# Machine-learning estimates (not simulated directly)

[ML-r²SCAN] Hf5TaGe2Sb2 (P4/m), Hf and Ge on each other's sites, charge: 0: energy to exchange two nearby atoms = 3.5 eV
[ML-r²SCAN] ScSb (Fm3̄m), Sc–Sb antisite pair, charge: 0: energy to exchange two nearby atoms = 6.5 eV
[ML-r²SCAN] Ba₅Nb₅O₁₇ (Pnnm), Nb–Ba antisite pair, charge: 0: energy to exchange two nearby atoms = 4.5 eV
[ML-r²SCAN] LaPd₅Sb (P4/mmm), La–Pd antisite pair, charge: 0: energy to exchange two nearby atoms = 2.7 eV
[ML-r²SCAN] Al₉P (P4/m), P–Al antisite pair, charge: 0: energy to exchange two nearby atoms = 1.4 eV
[ML-r²SCAN] Zr₆CuAs₂ (P6̄2m), As–Cu antisite pair, charge: 0: energy to exchange two nearby atoms = 1.1 eV
[ML-r²SCAN+U] cubic double perovskite Sr₂NiMoO₆, Mo–Ni antisite pair, charge: 0: energy to exchange two nearby atoms = 3.0 eV
[ML-r²SCAN] LaAuGa (P6₃mc), Au–Ga antisite pair, charge: 0: energy to exchange two nearby atoms = 0.2 eV
[ML-r²SCAN] Ca5Ru19Zr12 (P-62m), Ru and Ca on each other's sites, charge: 0: energy to exchange two nearby atoms = 2.5 eV
[ML-r²SCAN] NbOsSb (F-43m), Nb and Sb on each other's sites, charge: 0: energy to exchange two nearby atoms = 3.0 eV
[ML-r²SCAN] Sr₆As₂N (Im3̄m), Sr–As antisite pair, charge: 0: energy to exchange two nearby atoms = 3.4 eV
[ML-r²SCAN] MgSnP₂ (Pna2₁), Mg–Sn antisite pair, charge: 0: energy to exchange two nearby atoms = 1.2 eV
[ML-r²SCAN] MgRuSn₄ (I4/mcm), Mg–Sn antisite pair, charge: 0: energy to exchange two nearby atoms = 1.2 eV
[ML-r²SCAN] In₂MgSiSe₄ (Pmn2₁), In–Mg antisite pair, charge: 0: energy to exchange two nearby atoms = 0.5 eV
[ML-r²SCAN] Pb₂TiTeO₆ (C2/c), Ti–Pb antisite pair, charge: 0: energy to exchange two nearby atoms = 2.5 eV
[ML-r²SCAN] TiGa2Fe8Pd9 (Pmmm), Ga and Pd on each other's sites, charge: 0: energy to exchange two nearby atoms = 0.2 eV
[ML-r²SCAN] Y3Ni (Pnma), Y and Ni on each other's sites, charge: 0: energy to exchange two nearby atoms = 3.2 eV
[ML-r²SCAN] Y₅TaNbAu₂ (F4̄3m), Ta–Nb antisite pair, charge: 0: energy to exchange two nearby atoms = -0.1 eV
[ML-r²SCAN] Ta2Si (Pnma), Si and Ta on each other's sites, charge: 0: energy to exchange two nearby atoms = 4.6 eV
[ML-r²SCAN+U] YGeO₃ (Pnma), Ge–Y antisite pair, charge: 0: energy to exchange two nearby atoms = 2.5 eV
[ML-r²SCAN] LaGa₂As₂ (P4/m), Ga–La antisite pair, charge: 0: energy to exchange two nearby atoms = 2.5 eV
[ML-r²SCAN] KH₂PO₄ (P2/c), H–K antisite pair, charge: 0: energy to exchange two nearby atoms = 2.2 eV
[ML-r²SCAN] Ra₂CaIrO₆ (C2/m), Ra–Ca antisite pair, charge: 0: energy to exchange two nearby atoms = 3.0 eV
[ML-r²SCAN] Cu2WO4 (Cmc21), W and Cu on each other's sites, charge: 0: energy to exchange two nearby atoms = 4.7 eV